Estimates from a network trained on simulations for materials that may not exist:

* Ni₂₉O₃₂Rh₂ (R3̄m): ML-r2SCAN+U G-modulus 103 GPa
* AlBO₆Zn₃ (R3m), neutral O vacancy (VO), O-rich regime: ML-r²SCAN defect formation energy 4.73 eV